Surrogate-model predictions

Ta2Si(211) (I4/mcm) on a BaHCl(001) (P4/nmm) substrate; ML-estimated r²SCAN+rVV10 (remark: this method failed a lab check: work of separation); work of separation: 0.67 J/m²
ScPt3(110) (Pm-3m) on a SrZrO3(110) (Pm-3m) substrate; ML-estimated r²SCAN+rVV10 (remark: this method failed a lab check: work of separation); work of separation: 1.98 J/m²
Ti2GaC(0001) (P63/mmc) on a CaS(100) (Fm-3m) substrate; ML-estimated r²SCAN+rVV10 (remark: this method failed a lab check: work of separation); work of separation: 1.36 J/m²
Ir4Si5(100) (P21/m) on a CoSn2(100) (I4/mcm) substrate; ML-estimated r²SCAN+rVV10; work of separation: 2.09 J/m²